Crystal & Theory & Remark & Result \\
\hline
amorphous silicon magnesium lanthanum oxide (Mg/(Si+Mg+La) = 0.14, La/(Si+Mg+La) = 0.08) & ML-r2SCAN meta-GGA & a learned potential made the glass & predicted gap with tail states 4.4 eV \\
amorphous Sb–Se–S (24 at.% Sb, 23 at.% Se and 53 at.% S) & ML-HSE06 hybrid DFT & a learned potential made the glass & predicted energy gap excluding band tails 1.7 eV \\
amorphous Tl59Ta41 oxide & ML-r2SCAN meta-GGA & a learned potential made the glass & predicted gap with tail states 2.8 eV \\
amorphous strontium tantalum germanium gallium oxide (Ta/(Sr+Ta+Ge+Ga) = 0.24, Ge/(Sr+Ta+Ge+Ga) = 0.22, Ga/(Sr+Ta+Ge+Ga) = 0.17) & ML-r2SCAN meta-GGA & a learned potential made the glass & predicted gap with tail states 3.9 eV \\
amorphous Si78La22 oxide & ML-r2SCAN meta-GGA & a learned potential made the glass & predicted gap with tail states 4.5 eV \\
amorphous Si47Y29Ta24 oxide & ML-HSE06 hybrid DFT & a learned potential made the glass & predicted gap with tail states 5.2 eV \\
amorphous SiMgON (26.1 at.% Si, 16 at.% Mg, 37 at.% O and 20.8 at.% N) & ML-HSE06 hybrid DFT & a learned potential made the glass & predicted gap with tail states 4.2 eV \\
amorphous SiLaTiON (20.3 at.% Si, 14.4 at.% La, 2.2 at.% Ti, 55.4 at.% O and 7.6 at.% N) & ML-r2SCAN meta-GGA & a learned potential made the glass & predicted gap with tail states 3.1 eV \\
amorphous Sb–Se–S (8 at.% Sb, 54 at.% Se and 38 at.% S) & ML-r2SCAN+D3 & a learned potential made the glass & predicted energy gap excluding band tails 1.6 eV \\
amorphous Ge–Si–Te–Se (13 at.% Ge, 15 at.% Si, 18 at.% Te and 54 at.% Se) & ML-r2SCAN+D3 & a learned potential made the glass & predicted energy gap excluding band tails 1.6 eV \\
amorphous aluminum magnesium lanthanum silicon oxide (Mg/(Al+Mg+La+Si) = 0.28, La/(Al+Mg+La+Si) = 0.19, Si/(Al+Mg+La+Si) = 0.08) & ML-HSE06 hybrid DFT & a learned potential made the glass & predicted gap with tail states 5.2 eV \\
amorphous SiSrON (21.4 at.% Si, 19.7 at.% Sr, 51.8 at.% O and 7.1 at.% N) & ML-r2SCAN meta-GGA & a learned potential made the glass & predicted gap with tail states 3.5 eV \\
amorphous Ga–Si–Sb–Se (6 at.% Ga, 3 at.% Si, 24 at.% Sb and 67 at.% Se) & ML-HSE06 hybrid DFT & a learned potential made the glass & predicted energy gap excluding band tails 1.7 eV \\
amorphous Ga–As–Se–S (8 at.% Ga, 19 at.% As, 14 at.% Se and 59 at.% S) & ML-HSE06 hybrid DFT & a learned potential made the glass & predicted energy gap excluding band tails 2.3 eV \\
amorphous Si–Se (52 at.% Si and 48 at.% Se) & ML-r2SCAN+D3 & a learned potential made the glass & predicted energy gap excluding band tails 2.0 eV \\
amorphous Ga–As–Te (30 at.% Ga, 35 at.% As and 35 at.% Te) & ML-HSE06 hybrid DFT & a learned potential made the glass & predicted energy gap excluding band tails 1.7 eV \\
amorphous SiTiON (31.9 at.% Si, 3.9 at.% Ti, 49.4 at.% O and 14.8 at.% N) & ML-r2SCAN meta-GGA & a learned potential made the glass & predicted gap with tail states 2.2 eV \\
amorphous Sb14Ga7Se79 & ML-HSE06 hybrid DFT & a learned potential made the glass & predicted energy gap excluding band tails 1.6 eV \\
amorphous Sb30Ge15Si10Se45 & ML-r2SCAN+D3 & a learned potential made the glass & predicted energy gap excluding band tails 1.3 eV \\
amorphous Si71Sc29 oxynitride with 40% N & ML-HSE06 hybrid DFT & a learned potential made the glass & predicted gap with tail states 4.2 eV \\
amorphous Ca–Ga–Ge–S (30 at.% Ca, 8 at.% Ga, 14 at.% Ge and 48 at.% S) & ML-HSE06 hybrid DFT & a learned potential made the glass & predicted energy gap excluding band tails 3.0 eV \\
amorphous SiYTiON (23.5 at.% Si, 13.3 at.% Y, 2.3 at.% Ti, 39.6 at.% O and 21.3 at.% N) & ML-HSE06 hybrid DFT & a learned potential made the glass & predicted gap with tail states 3.6 eV \\
amorphous strontium aluminum silicon yttrium oxide (Al/(Sr+Al+Si+Y) = 0.34, Si/(Sr+Al+Si+Y) = 0.18, Y/(Sr+Al+Si+Y) = 0.14) & ML-HSE06 hybrid DFT & a learned potential made the glass & predicted gap with tail states 5.1 eV \\
amorphous Ga–Ge–Si–Te–Se (4 at.% Ga, 28 at.% Ge, 4 at.% Si, 53 at.% Te and 11 at.% Se) & ML-HSE06 hybrid DFT & a learned potential made the glass & predicted energy gap excluding band tails 1.4 eV \\
amorphous SiLaTiON (28 at.% Si, 5.8 at.% La, 2.5 at.% Ti, 51.6 at.% O and 12.1 at.% N) & ML-r2SCAN meta-GGA & a learned potential made the glass & predicted gap with tail states 2.6 eV \\
amorphous magnesium silicon titanium oxide (Si/(Mg+Si+Ti) = 0.33, Ti/(Mg+Si+Ti) = 0.22) & ML-r2SCAN meta-GGA & a learned potential made the glass & predicted gap with tail states 3.3 eV \\
amorphous Ga11Ge4S85 & ML-r2SCAN+D3 & a learned potential made the glass & predicted energy gap excluding band tails 1.9 eV \\
amorphous As25Al14Ge6Te39Se16 & ML-r2SCAN+D3 & a learned potential made the glass & predicted energy gap excluding band tails 1.2 eV \\
amorphous Sc40Si30Sr30 oxide & ML-r2SCAN meta-GGA & a learned potential made the glass & predicted gap with tail states 4.2 eV \\
amorphous Ta62Al38 oxynitride with 20% N & ML-HSE06 hybrid DFT & a learned potential made the glass & predicted gap with tail states 3.7 eV \\
amorphous Sb–Te (22 at.% Sb and 78 at.% Te) & ML-HSE06 hybrid DFT & a learned potential made the glass & predicted energy gap excluding band tails 1.1 eV \\
amorphous Ga–Si–S (10 at.% Ga, 51 at.% Si and 39 at.% S) & ML-r2SCAN+D3 & a learned potential made the glass & predicted energy gap excluding band tails 1.8 eV \\